# Learned estimates of DFT results for known or invented materials (not first-principles results)

[ML-r2SCAN+rVV10] monoclinic SnPb₅S₆ [C2/m]: formation energy per atom = -0.63 eV per atom
[ML-DFT-r2SCAN] La2RhRu3 [R-3m]: formation energy per atom = -0.29 eV per atom
[ML-DFT-r2SCAN] trigonal Rh₂Ir₂TiSc₆Hf [P3m1]: formation energy per atom = -0.77 eV per atom
[ML-r2SCAN+rVV10] triclinic C₁₄H₆Cl₂O₂ [P-1]: formation energy per atom = -0.08 eV per atom